Sn3AsSe6 in No. 11 | ML-r2SCAN+rVV10 | highest plasma frequency 2.15 eV
Sn6AuTe2 in No. 189 | ML-r2SCAN+rVV10 | highest plasma frequency 4.51 eV
Sn2Pd2Au in C2/m | ML-r²SCAN | highest plasma frequency 6.23 eV
MgAgIrPt in No. 5 | ML-r²SCAN | highest plasma frequency 5.14 eV
Na3Pu2HfSe6 in C2/m | ML-r²SCAN | highest plasma frequency 1.07 eV
Ca3Au2Bi2 in No. 71 | ML-r²SCAN | highest plasma frequency 5.09 eV
CuPdTe3 in No. 12 | ML-r²SCAN | highest plasma frequency 3.85 eV
Hf4CN in No. 63 | ML-r2SCAN+rVV10 | highest plasma frequency 3.93 eV
Ba3Ag2Sn7 in R-3m | ML-r²SCAN | highest plasma frequency 3.93 eV
HfIn2RuCu2Al3 in No. 156 | ML-r²SCAN | highest plasma frequency 4.46 eV
Sc4ZnSnPt8Pb2 in No. 164 | ML-r²SCAN | highest plasma frequency 4.67 eV
Ni3RhGa4 in No. 123 | ML-r²SCAN | highest plasma frequency 5.97 eV
RhIrGaBi in P4mm | ML-r²SCAN | highest plasma frequency 5.32 eV
Th3NiFe3As4 in No. 6 | ML-r²SCAN | highest plasma frequency 1.36 eV
LaNi4B in No. 191 | ML-r²SCAN | highest plasma frequency 4.63 eV
LaCu2Bi in Pmmn | ML-r²SCAN | highest plasma frequency 2.88 eV